Rough figures, taken from calculations and perturbed at random

approximate HSE gives the C–Zn complex (C(Al)–Zn(Al)) in α-aluminium oxide a (0/1−) CTL above the VBM of 5.56 eV.
approximate HSE predicts that Mg substituting for Hf (Mg(Hf)) in monoclinic ordered Hf0.5Zr0.5O2 [Pc] (ordered alloy structure) (remark: the host may rearrange around Mg_Hf(+1); a lower state of Mg_Hf(+1) may be missing; the host may rearrange around Mg_Hf(0)) has a (1+/0) CTL above the VBM of 0.62 eV.
approximate HSE gives the N–Ta complex (N(O)–Ta(Hf)) in orthorhombic HfO2 (hafnium dioxide) [Pca2_1] a (0/1−) CTL above the VBM of 4.88 eV.
approximate HSE gives the Ga–S complex (Ga(Al)–S(N)) in wurtzite aluminum nitride [P6_3mc] a (1+/0) CTL above the VBM of 5.03 eV.
approximate HSE predicts that the Mg–vacancy complex (Mg(Zn)–V(In)) in monoclinic InGaZnO4 (IGZO) [P2/m] (ordered alloy structure) (remark: the host may rearrange around Mg_Zn–v_In(0); Mg_Zn–v_In(-2) can rearrange into a lower defect; Mg_Zn–v_In can rearrange into a lower defect) has a (0/2−) CTL above the VBM of 1.4 eV.